Crystal; Symmetry; Theory; Largest harvesting figure [GPa]
CuMg2SbSe4; I-42m; ML-DFT (r2SCAN); 1.1
magnesium zinc telluride (MgZn₂Te₃); Fdd2; ML-DFT (r2SCAN); 0.0
gallium tin sulfide (Ga₄SnS₈); R3m; ML-DFT (r2SCAN); 0.3
Sr₂AlTiSi₂O₉F; P1; ML-DFT (r2SCAN); 0.5
Cu₂ZnSiO₄; Pmn2₁; ML-DFT (r2SCAN); 9.1
calcium tungsten sulfide (Ca₂WS₅); C2; ML-DFT (r2SCAN); 2.8
Mo₂SeO₃; P3m1; ML-r2SCAN+rVV10 and r2SCAN; 1.2
Ag4HfTe4; I-42m; ML-r2SCAN+rVV10 and r2SCAN; 0.3
PtAsP; P2₁; ML-r2SCAN+rVV10 and r2SCAN; 0.2
Bi4Te5Se; Cm; ML-r2SCAN+rVV10 and r2SCAN; 0.1
barium calcium manganese oxide (BaCa₃Mn₂O₈); P4mm; ML-r2SCAN+U and HSE06; 0.4
calcium beryllium mercury oxide (Ca₂BeHg₉O₁₂); Pc; ML-DFT (r2SCAN); 0.6
CaAsSi₄O₁₁; Pna2₁; ML-r2SCAN+U and HSE06; 0.7
SnTaMoO6; P42nm; ML-r2SCAN+U and HSE06; 1.3
BiSeBr; P6₃mc; ML-r2SCAN+rVV10 and r2SCAN; 0.2
magnesium molybdenum oxide (Mg₂MoO₄); P4₁22; ML-r2SCAN+U and HSE06; 0.1
magnesium beryllium oxide (MgBeO₂); Pna2₁; ML-DFT (r2SCAN); 26.8
K₂Ba₄SnPbF₁₆; P6₃mc; ML-DFT (r2SCAN); 1.2
strontium beryllium oxide (Sr₂BeO₃); Imm2; ML-DFT (r2SCAN); 9.5
barium magnesium tin sulfide (BaMgSnS₄); Ama2; ML-PBEsol+U; 1.2
magnesium beryllium selenide (MgBeSe₂); Pmc2₁; ML-DFT (r2SCAN); 0.6
Sr₃ZnTiWO₉; P6₃mc; ML-DFT (r2SCAN); 0.7
platinum manganese oxide (PtMnO₄); I4₁md; ML-DFT (r2SCAN); 0.3